Estimated by a model fitted to DFT

Compound; Space group; Case; Theory; Remark; Result
4H-SiC; P63mc; B on C's site next to interstitial F; ML-predicted HSE06; shallow levels aren't counted; transition level above valence band (0/-2) 2.07 eV
zinc blende BAs; -; diffusion of B-site Ba via B vacancies, charge state +2; ML-predicted r2SCAN; -; migration barrier 3.72 eV
HfZrO4; Pc; Al on Hf's site next to Zn on Hf's site, an ordered alloy; ML-predicted HSE06; -; binding energy (positive if they attract) (Al_Hf(0) + Zn_Hf(0) → Al_Hf–Zn_Hf(0)) 1.21 eV
rhombohedral LaAlO₃; -; Ge-P pair (Ge_{La}–P_{Al}); estimated HSE06; -; binding energy (positive if they attract) (Ge_La(+1) + P_Al(+2) → Ge_La–P_Al(+3)) 0.26 eV
zircon (ZrSiO₄); -; Si-Zn pair (Si_{Zr}–Zn_{Si}); surrogate HSE06; -; binding energy (positive if they attract) (Si_Zr(+1) + Zn_Si(0) → Si_Zr–Zn_Si(+1)) 1.23 eV
α-Al₂O₃; -; Cd-Y pair (Cd_{Al}–Y_{Al}); ML-HSE06; shallow levels aren't counted; transition level above valence band (0/-1) 1.23 eV
wurtzite GaN; -; Ca-Ta pair (Ca_{Ga}–Ta_{Ga}); ML-estimated HSE06; -; binding energy (positive if they attract) (Fermi level at the conduction band's bottom) 0.49 eV
GaP; F-43m; Se migration by the vacancy mechanism, zinc-blende, on P's site, paired with a vacancy of P, charge -2; ML-estimated HSE06; -; migration barrier 3.09 eV
wurtzite ZnO; -; Al-Li pair (Al_{Zn}–Liᵢ); ML-HSE06; -; binding energy (positive if they attract) (Fermi level at mid-gap) -0.59 eV
cubic CaF₂; -; Ag-Ni pair (Ag_{Ca}–Ni_{Ca}); surrogate HSE06; -; binding energy (positive if they attract) (Ag_Ca(+1) + Ni_Ca(+1) → Ag_Ca–Ni_Ca(+2)) 0.13 eV
monoclinic ZrO₂; -; diffusion of Zr-site Zn via Zr vacancies, charge state -6; surrogate r2SCAN; -; migration barrier 2.17 eV
baddeleyite-type HfO₂; -; Ba-O pair (Ba_{Hf}–Oᵢ); estimated HSE06; -; binding energy (positive if they attract) (Fermi level at mid-gap) 0.25 eV
rutile GeO2; P42/mnm; Cl on O's site next to interstitial Ni; ML-predicted HSE06; -; binding energy (positive if they attract) (between neutral defects) 0.22 eV
c-In₂O₃; -; Cu-Cr pair (Cu_{In}–Crᵢ); surrogate HSE06; -; binding energy (positive if they attract) (Cu_In(-1) + Cr_i(+2) → Cu_In–Cr_i(+1)) 3.15 eV
MgO; Fm-3m; Li on Mg's site next to Mn on Mg's site; ML-HSE06; shallow levels aren't counted; transition level above valence band (+1/0) 1.92 eV
cubic Sc₂O₃; Ia-3, no. 206; C-Mn pair (Cᵢ–Mnᵢ); surrogate HSE06; shallow levels aren't counted; transition level above valence band (+6/+5) 1.76 eV
tetragonal SrTiO₃; I4/mcm, no. 140; Al-Li pair (Al_{Ti}–Li_{Ti}); ML-estimated HSE06; -; binding energy (positive if they attract) (Al_Ti(+1) + Li_Ti(-1) → Al_Ti–Li_Ti(0)) 0.73 eV
Si-I; -; Cl-O pair (Cl_{Si}–Oᵢ); ML-predicted HSE06; -; binding energy (positive if they attract) (between neutral defects) 0.81 eV
h-BN; P6₃/mmc, no. 194; S-N pair (S_{N}–Nᵢ); surrogate HSE06; shallow levels aren't counted; transition level below conduction band (0/-1) 1.83 eV
zinc blende SiGe; -; Ni-O pair (Niᵢ–Oᵢ), long-range-ordered alloy; estimated HSE06; -; binding energy (positive if they attract) (between neutral defects) 0.37 eV
cubic InP; F-43m, no. 216; Al-As pair (Al_{In}–As_{In}); ML-HSE06; -; binding energy (positive if they attract) (between neutral defects) 0.07 eV
zinc blende CdTe; -; diffusion of interstitial Ta, charge state +2; estimated r2SCAN; -; migration barrier 1.23 eV
Cu₂O; Pn-3m, no. 224; Hf-Sr pair (Hf_{Cu}–Sr_{Cu}); ML-estimated HSE06; -; binding energy (positive if they attract) (Fermi level at the conduction band's bottom) 0.44 eV
beta-Si₃N₄; P6₃/m, no. 176; C-Na pair (C_{N}–Naᵢ); ML-predicted HSE06; -; binding energy (positive if they attract) (C_N(-1) + Na_i(+1) → C_N–Na_i(0)) 0.96 eV